Rough figures, taken from calculations and perturbed at random

fcc aluminium, vacancy-assisted diffusion of substitutional silicon on aluminum sites
functional: approximate r²SCAN
migration barrier (in all three dimensions): 0.06 eV

3C-SiC [F-43m], interstitial H next to interstitial H
functional: approximate HSE
binding energy (positive if they attract) (H_i(-1) + H_i(+1) → H_i–H_i(0)): 1.81 eV

alpha-quartz SiO2 [P3221], Sn on Si's site next to Zr on Si's site
functional: approximate HSE
binding energy (positive if they attract) (Fermi level at the valence band's top): 0.37 eV

monoclinic zirconium(IV) oxide [P2$_1$/c], nearest-neighbor Nb$_\text{Zr}$–Ge$_\text{Zr}$ pair
functional: approximate HSE
transition level below conduction band (+2/+1): 4.7 eV

HfO2 [Pca21], C on O's site next to N on O's site
functional: approximate HSE
transition level above valence band (+3/+1): 3.01 eV

cubic zinc monoselenide, nearest-neighbor Li$_\text{Zn}$–Li$_\text{Zn}$ pair
functional: approximate HSE
binding energy (positive if they attract) (Li_Zn(-1) + Li_Zn(-1) → Li_Zn–Li_Zn(-2)): -0.11 eV

c-boron nitride, nearest-neighbor V$_\text{N}$–C$_\text{B}$ pair
functional: approximate HSE
remark: C_B–v_N can rearrange into a lower defect; v_N can rearrange into a lower defect
binding energy (positive if they attract) (between neutral defects): 3.32 eV

theta-aluminum(III) oxide [C2/m], nearest-neighbor Hf$_\text{Al}$–Hf$_\text{Al}$ pair
functional: approximate HSE
binding energy (positive if they attract) (Hf_Al(+1) + Hf_Al(+1) → Hf_Al–Hf_Al(+2)): -0.82 eV

diamond-cubic Ge [Fd-3m], B on Ge's site next to S on Ge's site
functional: approximate HSE
binding energy (positive if they attract) (Fermi level at the conduction band's bottom): -0.23 eV

rutile tin(IV) oxide, iron diffusing interstitially, charge state +2, unpaired electrons: 4
functional: approximate r²SCAN
remark: In r2SCAN, at the highest saddle, a mostly filled level lies 0.29 eV above the host's conduction edge, so with that method's gap the defect may not hold this charge there
migration barrier (along [0 0 1]): 0.03 eV

wurtzite beryllium monoxide, vacancy-assisted diffusion of substitutional sulfur on oxygen sites, charge state +2
functional: approximate HSE
migration barrier (within the (0 0 1) plane): 2.26 eV

hafnium(IV) silicate [I4$_1$/amd], nearest-neighbor Si$_\text{Hf}$–La$_\text{Hf}$ pair
functional: approximate HSE
remark: the host may rearrange around La_Hf–Si_Hf(+1)
transition level above valence band (+1/0): 0.51 eV

C [Fd-3m], Al on C's site next to Ge on C's site
functional: approximate HSE
transition level above valence band (0/-1): 2.9 eV

zinc-blende cadmium(II) telluride, antimony diffusing interstitially, charge state +1
functional: approximate HSE
remark: The search reached its limit of time before it had tried every likely hop, so a lower path is likelier than usual
migration barrier (in all three dimensions): 0.25 eV

sinoite (disilicon dinitride oxide), nearest-neighbor V$_\text{O}$–V$_\text{O}$ pair
functional: approximate HSE
transition level above valence band (0/-1): 5.02 eV

ZB indium monophosphide, nearest-neighbor P$_\text{In}$–P$_\text{In}$ pair
functional: approximate HSE
binding energy (positive if they attract) (P_In(0) + P_In(0) + 2 e⁻ → P_In–P_In(-2)): 0.96 eV